Estimates for ideal, clean interfaces

Within ML-r2SCAN+rVV10, Hf3AlN(001) deposited on SrSnO3(001) (remark: this method failed a lab check: work of separation) is found to have a work of separation of 3.8 J/m².